{"compound": "amorphous 60.7Nb2O5–29.1WO3–10.3Ta2O5 (mol%)", "method": "ML-r2SCAN with HSE06's shift", "remark": "a learned potential made the glass; this method failed a lab check", "estimated E_Tauc [eV]": 4.1}
{"compound": "amorphous 80.2TiO2–19.8Ta2O5 (mol%)", "method": "ML-r2SCAN with HSE06's shift", "remark": "a learned potential made the glass; this method failed a lab check", "estimated E_Tauc [eV]": 4.1}